Q: What does ML-DFT (r2SCAN) give for Co2B/ZnO (0001)?
A: The interfacial energy is 2.0 J m⁻².

Task: estimate the ML-DFT (r2SCAN) result for NbGe2/InAlP2 (001).
Answer: interfacial energy 1.0 J m⁻²

Q: What does ML-DFT (r2SCAN) give for HfOs/InGaAs2 (001)?
A: The interfacial energy is 0.8 J m⁻².

Q: What does ML-DFT (r2SCAN) give for ZrPt3/SiGe (001)?
A: The interfacial energy is 0.5 J m⁻².

Task: estimate the ML-DFT (r2SCAN) result for Ir2Si/H-terminated diamond (110).
Answer: interfacial energy 0.9 J m⁻²

Q: What does ML-DFT (r2SCAN) give for YGe on ZnSe(110)?
A: The interfacial energy is -1.2 J m⁻².

Q: What does ML-DFT (r2SCAN) give for NbPt2 on Cd2SeTe(110)?
A: The interfacial energy is 1.2 J m⁻².

Task: estimate the ML-DFT (r2SCAN) result for Fe3Si/Si (001), with Al segregated at the interface.
Answer: interfacial energy 2.0 J m⁻²

Q: What does ML-DFT (r2SCAN) give for IrSn2/GaN (0001)?
A: The interfacial energy is 1.7 J m⁻².

Task: estimate the ML-DFT (r2SCAN) result for RhAs/CdS (0001).
Answer: interfacial energy 0.9 J m⁻²

Task: estimate the ML-DFT (r2SCAN) result for TiSi2 on ZnO(10-10).
Answer: interfacial energy -0.3 J m⁻²

Q: What does ML-DFT (r2SCAN) give for V5Si3/CdS (000-1)?
A: The interfacial energy is 0.8 J m⁻².

Q: What does ML-DFT (r2SCAN) give for ZrSi2/GaN (0001)?
A: The interfacial energy is 0.6 J m⁻².

Task: estimate the ML-DFT (r2SCAN) result for Ni3Sn4 on Si(111).
Answer: interfacial energy 0.6 J m⁻²

Q: What does ML-DFT (r2SCAN) give for TiSi on Cd2SeTe(110)?
A: The interfacial energy is 0.8 J m⁻².

Task: estimate the ML-DFT (r2SCAN) result for ZrAs on GaN(000-1).
Answer: interfacial energy 0.5 J m⁻²